# Machine-learning estimates for known or invented materials (not calculations)

ML-DFT (r2SCAN) run on Na3Eu(CO3)3 (Ama2), at 300 K finished: percentage of the inverse lifetime of heat-carrying phonons due to four-phonon collisions = 23.5
ML-r2SCAN+rVV10 run on Ba3CaS4 (Cmmm), at 300 K finished: percentage of the inverse lifetime of heat-carrying phonons due to four-phonon collisions = 7.5
ML-DFT (r2SCAN) run on Ac2CrTeO8 (Cmmm), at 300 K finished: percentage of the inverse lifetime of heat-carrying phonons due to four-phonon collisions = 6.5
ML-DFT (r2SCAN) run on SrSn(PO₄)₂ (C2/c, monoclinic), for T = 300 K finished: percentage of the inverse lifetime of heat-carrying phonons due to four-phonon collisions = 10.0
ML-DFT (r2SCAN) run on YHfTaO6 (P312), at 300 K finished: percentage of the inverse lifetime of heat-carrying phonons due to four-phonon collisions = 4.72
ML-DFT (r2SCAN) run on InAlCrO₆ (P4₂nm, tetragonal), for T = 300 K finished: percentage of the inverse lifetime of heat-carrying phonons due to four-phonon collisions = 5.29
ML-r2SCAN+rVV10 run on CaBi₂Se₄ (Imma, orthorhombic), for T = 300 K finished: percentage of the inverse lifetime of heat-carrying phonons due to four-phonon collisions = 8.7
ML-DFT (r2SCAN) run on TiSnPb₂O₆ (P2₁, monoclinic), for T = 300 K finished: percentage of the inverse lifetime of heat-carrying phonons due to four-phonon collisions = 19.8
ML-DFT (r2SCAN) run on AgAuAl₂Se₄ (I4̄2m, tetragonal), for T = 300 K finished: percentage of the inverse lifetime of heat-carrying phonons due to four-phonon collisions = 30.2
ML-DFT (r2SCAN) run on CaPd(TeO₃)₂ (C2/c, monoclinic), for T = 300 K finished: percentage of the inverse lifetime of heat-carrying phonons due to four-phonon collisions = 9.8
ML-DFT (r2SCAN) run on Sr2ZnPN (P21/m), at 300 K finished: percentage of the inverse lifetime of heat-carrying phonons due to four-phonon collisions = 6.0
ML-r2SCAN+rVV10 run on LiInI2 (Pnma), at 300 K finished: percentage of the inverse lifetime of heat-carrying phonons due to four-phonon collisions = 22.8
ML-DFT (r2SCAN) run on YNiBi (F4̄3m, cubic), for T = 300 K finished: percentage of the inverse lifetime of heat-carrying phonons due to four-phonon collisions = 7.1
ML-DFT (r2SCAN) run on Ra₃LaY₅V₂O₁₇ (R3m, rhombohedral), for T = 300 K finished: percentage of the inverse lifetime of heat-carrying phonons due to four-phonon collisions = 11.4
ML-r2SCAN+rVV10 run on MgGa₂Br₈ (C2/m, monoclinic), for T = 300 K finished: percentage of the inverse lifetime of heat-carrying phonons due to four-phonon collisions = 18.0
ML-DFT (r2SCAN) run on Sr₂Ra(BO₃)₂ (C2/m, monoclinic), for T = 300 K finished: percentage of the inverse lifetime of heat-carrying phonons due to four-phonon collisions = 21.2
ML-DFT (r2SCAN) run on LaLu6In5O18 (Cm), at 300 K finished: percentage of the inverse lifetime of heat-carrying phonons due to four-phonon collisions = 4.18
ML-r2SCAN+rVV10 run on KCdAs (P-6m2), at 300 K finished: percentage of the inverse lifetime of heat-carrying phonons due to four-phonon collisions = 17.1
ML-r2SCAN+U run on ScMoO3 (R3c), at 300 K finished: percentage of the inverse lifetime of heat-carrying phonons due to four-phonon collisions = 3.08
ML-DFT (r2SCAN) run on ThO(CO3) (I-43m), at 300 K finished: percentage of the inverse lifetime of heat-carrying phonons due to four-phonon collisions = 26.0
ML-r2SCAN+rVV10 run on Ca₂Sr₂P₂O (I4/mmm, tetragonal), for T = 300 K finished: percentage of the inverse lifetime of heat-carrying phonons due to four-phonon collisions = 13.2
ML-DFT (r2SCAN) run on CeMgAsO (P4/nmm), at 300 K finished: percentage of the inverse lifetime of heat-carrying phonons due to four-phonon collisions = 8.4
ML-DFT (r2SCAN) run on Ac(OH)₃ (P6₃/m, hexagonal), for T = 300 K finished: percentage of the inverse lifetime of heat-carrying phonons due to four-phonon collisions = 22.3
ML-DFT (r2SCAN) run on BaAg(SO₄)₂ (P1̄, triclinic), for T = 300 K finished: percentage of the inverse lifetime of heat-carrying phonons due to four-phonon collisions = 22.2